Estimated by a model fitted to DFT

Crystal	Symmetry	System	Theory	Remark	Result
HfO2	Pca21	+1 state of O-site N with an adjacent O vacancy, polar orthorhombic	ML-predicted r2SCAN	-	migration enthalpy 1.27 eV
ZrO2	P21/c	Cr migration by the interstitial mechanism, monoclinic, charge +6	estimated r2SCAN	-	kinetic barrier to long-range diffusion 2.09 eV
4H-SiC	-	nearest-neighbor pair of an extra, interstitial nitrogen atom and scandium substituting for silicon	ML-predicted HSE06	shallow levels aren't counted	transition level above valence band (+2/+1) 0.12 eV
wurtzite ZnO	-	complex of substitutional Al on the Zn sublattice and Mo in place of one Zn atom	ML-HSE06	shallow levels aren't counted	+3/+2 level below the conduction band minimum 1.13 eV